ML estimates for possibly hypothetical materials.

Calculations on the (132) face of Co1 In1 S3 Sr1 in #63 with ML-r2SCAN+rVV10 yield a γ_surf of 0.62 J/m². With ML-r2SCAN+rVV10, we obtain for N2 Ra1 Ti1 in #64 a hole mass of 1.14 m_e. With ML-HSE06+SOC, we obtain for InAs0.625P0.375/MgS0.25Se0.5625Te0.1875 on InP(001) (remark: this method failed a lab check) a valence band discontinuity ΔEv (positive if higher in the first layer) of 1.19 eV. Calculations on K2ScFeO4 in P-3m1 with ML-r2SCAN yield a hole mass of 4.5 m_e. Calculations on monolayer WSi2N4 on Td-MoTe2 with ML-r2SCAN+rVV10 yield an unrelaxed work of separation W_sep of 0.27 J/m². Calculations on the (10-12) face of Hf1 Nb4 S8 in #194 with ML-r2SCAN+rVV10 yield a VBM depth below vacuum of 4.68 eV. Calculations on Cd1 Cl1 H1 Se1 in #15 with ML-HSE06 yield a predicted energy band gap of 2.92 eV. Calculations on the (001) face of In2 Zr1 in #141 with ML-r2SCAN yield a DFT-r2SCAN adsorption energy of atomic hydrogen of -0.04 eV. Calculations on TbTe3 in Cmcm with ML-r2SCAN+rVV10 (remark: 4f levels left out) yield a predicted energy band gap of 0.00 eV. With ML-r2SCAN+rVV10, we obtain for As₅₃Sb₄₇ glass (remark: a learned potential made the glass) a formation energy of 0.09 eV per atom. Calculations on the (110) face of Er2 Ni1 Rh1 Sb2 in #115 with ML-r2SCAN+D4 yield a γ_surf of 1.35 J/m². With ML-HSE06, we obtain for a substitutional F impurity at the O site (FO) in PoO₂ (polonium(IV) oxide) in #225 (remark: further charges may be stable) a (+/0) CTL above the VBM of 2.58 eV. With ML-r2SCAN+rVV10, we obtain for As₄₀Te₅₃Zn₇ glass (remark: a learned potential made the glass) an E of 21.5 GPa. Calculations on the (100) surface of Dy2TeSe2 in Pnma with ML-r2SCAN+rVV10 (remark: 4f levels left out) yield a VBM depth below vacuum of 5.65 eV. With ML-r2SCAN+rVV10 with HSE06 band edges, we obtain for the Ca₂Sn(100) (Pnma)/WS₂(0001) (P6₃/mmc) heterojunction a valence band discontinuity ΔEv (positive if higher in the film) of 1.37 eV. With ML-r2SCAN+rVV10, we obtain for Al2 Cl10 Ge1 K1 Li1 in #148 a predicted energy band gap of 4.60 eV.